# Neural-network predictions (not first-principles results)

With ML-r²SCAN with HSE06 band edges, we obtain for the HfRh<sub>3</sub>–3C-SiC(110) interface (remark: this method failed a lab check) a φ<sub>Bn</sub> of 0.70 eV. Calculations on the BaCaMg<sub>2</sub>Nb<sub>2</sub>N<sub>6</sub>(010) surface [Pmmn] with ML-DFT (r2SCAN) yield an ionisation energy of 3.04 eV.